Surrogate-model predictions

When I4/mmm Ba4Sb2O(001) on P21/m ZrSe3(001) is calculated with estimated r2SCAN+rVV10, the work per unit area to separate the interface into two free surfaces is 0.67 J/m2.
When a film of monoclinic TaS₃(10-2) on tetragonal Mn₂Au(001) is calculated with estimated r2SCAN+rVV10, the work per unit area to separate the interface into two free surfaces is 2.15 J/m2.
When Fm-3m ZrC(100) on P6/mmm NbAu2(10-11) is calculated with estimated r2SCAN+rVV10, the work per unit area to separate the interface into two free surfaces is 2.56 J/m2.
When a film of body-centered tetragonal In(101) on hexagonal PdTe(10-10) is calculated with estimated r2SCAN+rVV10, the work per unit area to separate the interface into two free surfaces is 1.1 J/m2.